Properties predicted by machine learning (not first-principles results)

At the ML-DFT (r2SCAN) level, La₆Sc₂₃ (Fm-3m, #225) shows an incompressibility of 45 GPa.